ML-r2SCAN+rVV10 with HSE06 band edges predicts that orthorhombic Cu3PSe4(010) on orthorhombic CdP2(100) has a valence band discontinuity ΔEv (positive if higher in Cu3PSe4) of 0.15 eV. ML-HSE06, on the structure from r2SCAN predicts that orthorhombic UVO5 (space group Pbcm) has a high-frequency dielectric constant (HSE06) of 5.24. ML-r2SCAN+rVV10 with HSE06 band edges predicts that the orthorhombic RuB2(001)/cubic ZnS(110) interface (remark: this method failed a lab check) has a barrier height ΦBn of 1.55 eV. ML-HSE06 predicts that a Mn-on-Ga substitution (Mn(Ga)) in cubic Ga3AlAs4 (space group P-43m) (remark: further charges may be stable) has a (0/-) CTL above the VBM of 0.14 eV. ML-r2SCAN+U predicts that tetragonal TlCa7W8O32 (space group P-4) has an electron effective mass m* of 6.3 m₀. ML-r2SCAN+rVV10 with HSE06 band edges gives P42/mnm MgF2(100) on P63/mmc Al5C3N(0001) a valence band discontinuity ΔEv (positive if higher in MgF2) of -6.41 eV. ML-r2SCAN predicts that CoAl on Si(111) has a specific interface energy γi of 0.71 J/m². ML-PBEsol gives tetragonal ThTi2 (space group I41/amd) a rigidity modulus of 29.8 GPa. ML-r2SCAN+rVV10 gives the (0001) surface of AlSi2C2N (space group P3m1) an ionization potential (IP) of 4.77 eV. ML-r2SCAN+rVV10 with HSE06 band edges predicts that Ta(110) on ScN(001) (rock salt structure) has a barrier height ΦBn of -0.46 eV. ML-r2SCAN gives triclinic Gd4Si3O12 (space group P1) (T = 300 K) a κL (isotopically pure) of 1.86 W/m·K. ML-r2SCAN+rVV10 predicts that tetragonal HgTl2Sb (space group P4/mmm) has a formation enthalpy of 0.04 eV/atom.